Machine-learning estimates, not calculations

[surrogate HSE06] 4H-SiC in P63mc, Te on C's site next to Te on Si's site (remark: shallow levels aren't counted): trap depth Ec − Et (+2/+1) = 0.98 eV
[ML-HSE06] α-Al2O3, In(Al)–Re(Al) pair (remark: shallow levels aren't counted): trap level Et − Ev (-1/-2) = 7.15 eV
[surrogate HSE06] monoclinic ZrO2, C(O)–S(O) pair: pair binding energy (neutral defects, > 0 is attractive) = 1.53 eV
[estimated HSE06] monoclinic HfO2, Ca(Hf)–Be(i) pair: pair binding energy (Ca(Hf)^-2 + Be(i)^0 → (Ca(Hf)-Be(i))^-2, > 0 is attractive) = 0.34 eV
[estimated r2SCAN] α-quartz GeO2 in #152, tungsten diffusing interstitially, q = +3: migration barrier = 1.47 eV